formula  functional  remark  hole barrier from the first layer into the second [eV]
In0.5625Al0.3125Ga0.125As–Al0.125In0.875As heterointerface, strained to InAs0.8125Sb0.1875 (110)  ML-HSE06 + spin-orbit coupling  this method failed a lab check  0.01
In0.8125Al0.125Ga0.0625As/In0.0625Al0.9375As on In0.75Al0.25As(001)  ML-HSE06 + spin-orbit coupling  this method failed a lab check  0.22